Rough figures, taken from calculations and perturbed at random.

The approximate HSE06 data give the binding energy for neutral pair from neutral constituents (energy released on pairing) for the aluminum-lanthanum pair (AlSi–LaZr) in zircon-type ZrSiO4 as 0.32 eV.
If you need the binding energy for neutral pair from neutral constituents (energy released on pairing) for the calcium-nitrogen pair (CaAl–NO) in α-Al2O3, approximate HSE06 gives about 0.76 eV.
With approximate HSE06, the binding energy for neutral pair from neutral constituents (energy released on pairing) for Zn on Si's site next to interstitial Co in diamond cubic Si (Fd-3m) is 1.6 eV.
For the binding energy for neutral pair from neutral constituents (energy released on pairing) of the lutetium-vacancy pair (LuHf–VO) in monoclinic HfO2, approximate HSE06 yields 3.64 eV.
Modelling Sn on Hf's site next to Y on Hf's site in monoclinic HfO2 (P21/c) with approximate HSE06, one finds that the binding energy for neutral pair from neutral constituents (energy released on pairing) is about 0.37 eV.
Using approximate HSE06, we find that the binding energy for neutral pair from neutral constituents (energy released on pairing) for the hafnium-silicon pair (HfAl–SiAl) in rhombohedral LaAlO3 is 0.06 eV.
Our approximate HSE06 estimate of the binding energy for neutral pair from neutral constituents (energy released on pairing) for Si on Al's site next to Zn on Al's site in wurtzite AlN (P63mc) is 5.51 eV.
For reference, the approximate HSE06 binding energy for neutral pair from neutral constituents (energy released on pairing) for the gallium-copper pair (Ga(Si)–Cu(i)) in diamond cubic Si is 1.4 eV.
The approximate HSE06 number for the binding energy for neutral pair from neutral constituents (energy released on pairing) of the carbon-copper pair (C(O)–Cu(i)) in monoclinic HfO2 (#14) (remark: a level of C_O–Cu_i may be missing) is about 3.56 eV.
